This document contains no calculations or measurements, only machine-learned estimates of what each named method would give. Some random noise has been added.

Going by ML-predicted HSE06, the binding energy (separated minus paired, all defects neutral) for SiGe, ordered as zinc blende (the real alloy is random) containing Hf occupying one Si site and the Hf interstitial as nearest neighbours should be 1.8 eV.
ML-predicted r2SCAN interfacial segregation energy for substitutional P on the Si site where amorphous In0.9P0.1O1.6 meets Si(001) (remark: an idealized interface; a learned potential made the glass): -1.05 eV.
Entry for the first-neighbour pair formed by an extra B atom between lattice sites and one Sb atom in place of a host Ge atom in Ge (Fd-3m): ML-predicted HSE06 pair binding strength (energy by which the neutral pair lies below its separate neutral constituents) = about 0.7 eV.
Here the defect binding energy (pair and separate parts all uncharged, positive means bound) for the In_Sn substitutional defect and Si at a site normally held by O side by side in SnO is given by ML-predicted HSE06 as about 0.7 eV.
Result for Si occupying one O site immediately neighbouring the Hf interstitial in hexagonal La2O3, ML-predicted HSE06 level, pair binding energy (neutral charge states, negative if unbound): 3.02 eV.
The ML-predicted r2SCAN+rVV10 value of the work of separation (relaxed, with the impurity staying on whichever surface gives the lower energy) for Y(0001) in contact with polar orthorhombic hafnia-type HfO2(210) across an interface containing 1.30 ML of Cl (remark: this method failed a lab check: a work of adhesion's change between two substrates) is 1.6 J/m2.
Within ML-predicted HSE06, the complex binding energy (sum of the two neutral formation energies minus that of the neutral pair) for a complex of Sb on the Ge sublattice and one Li atom in place of a host Ge atom at nearest-neighbour separation in SiGe, ordered as zinc blende (the real alloy is random) comes to 1.14 eV.
If ML-predicted HSE06 is used for C at a site normally held by Ge and one H atom in an interstitial position side by side in Ge (Fd-3m), the resulting pair dissociation energy (energy needed to split the neutral pair into isolated neutral defects) is 1.2 eV.
Modelling a complex of Na substituting for Ga and substitutional C on the P site at nearest-neighbour separation in GaP (F-43m) with ML-predicted HSE06, one finds that the complex binding energy (sum of the two neutral formation energies minus that of the neutral pair) is 0.49 eV.
According to ML-predicted HSE06, the defect-defect binding energy for S substituting for Se immediately neighbouring C on the Se sublattice in ZnSe (F-43m) (remark: all defects neutral) equals 0.4 eV.
What does ML-predicted r2SCAN give for the relaxed adhesion energy (work per area to split the interface, minimized over which surface keeps the impurity) of TiAl(101)/Al-ended Ti2AlN(0001) (211 MAX structure) with 12.1 Zr atoms per square nanometre between film and substrate (remark: not checked against measurements)? about 3.1 J/m2.
We consider the Sn(100)/LaOBr(001) (matlockite structure) stack with a sheet density of 7.8e14 H atoms per cm² between the layers (remark: not checked against measurements), for which the ML-predicted r2SCAN film-substrate work of separation (including relaxation, with the impurity remaining on the surface where it is more stable) is 0.11 J/m2.
The ML-predicted r2SCAN prediction for the segregation energy (final minus initial energy as the dopant leaves the semiconductor interior for the best interface site) of Sc at an interstitial site placed at the Nb3In-on-Si(111) interface (remark: an idealized interface) is -2.83 eV.
With ML-predicted r2SCAN, the segregation energy (dopant energy at the best interface site minus that inside the semiconductor) for PtGe on Si(001) with an extra Pt atom between lattice sites at the interface (remark: an idealized interface) is -1.6 eV.
The table lists the ML-predicted r2SCAN+rVV10 relaxed work of separation (impurity left on the energetically preferred surface) for δ-MoN-type MoN(0001) coated with Sn(100), with 4.4 S atoms per square nanometre at the boundary (remark: this method has passed no lab check, and failed one on pairs that react) as 0.9 J/m².
